Estimates for ideal, clean interfaces

Q: What does surrogate r2SCAN+rVV10 give for Cmcm V2B3(111) on P6222 TaGe2(10-11)?
A: The work per unit area to separate the interface into two free surfaces is 2.93 J m⁻².

Q: What does surrogate r2SCAN+rVV10 give for P-4m2 HgCdTe2(100) [zincblende (110)] on P21/c NdPO4(001)?
A: The work per unit area to separate the interface into two free surfaces is 0.42 J m⁻².

Q: What does surrogate r2SCAN+rVV10 give for the cubic Si(110)/orthorhombic CdP2(110) interface?
A: The work per unit area to separate the interface into two free surfaces is 1.81 J m⁻².

Task: estimate the surrogate r2SCAN+rVV10 result for the hexagonal NbN(10-10)/A15 W(110) interface.
Answer: work per unit area to separate the interface into two free surfaces 3.98 J m⁻²

Q: What does surrogate r2SCAN+rVV10 give for P-6m2 NbN(10-11) on P41212 SiO2(101) (remark: this method failed a lab check: work of separation)?
A: The work per unit area to separate the interface into two free surfaces is 2.67 J m⁻².

Q: What does surrogate r2SCAN+rVV10 give for the β-Co(111)/cubic CoAl(110) interface?
A: The work per unit area to separate the interface into two free surfaces is 4.35 J m⁻².

Q: What does surrogate r2SCAN+rVV10 give for the tetragonal MoB(001)/rhombohedral Sr2NI(10-14) interface (remark: this method failed a lab check: work of separation)?
A: The work per unit area to separate the interface into two free surfaces is 1.19 J m⁻².

Q: What does surrogate r2SCAN+rVV10 give for the rutile-structured GeO2(101)–Cu3Au(111) interface (remark: this method failed a lab check: a work of adhesion's change between two substrates)?
A: The reversible work per unit area to separate the interface into two free surfaces is 1.36 J m⁻².